Formula, Space group, Theory, Result
Li4Mg3Ge2N6, C2/m, "ML-r2SCAN, quasi-harmonic to first order", mean linear thermal expansion coefficient at 300 K from r2SCAN 12.0 ppm/K
HfB₄Pb₃O₁₁, Pbam, ML-r2SCAN, direction-averaged coefficient of linear thermal expansion (CLTE) at 300 K 8.0 ppm/K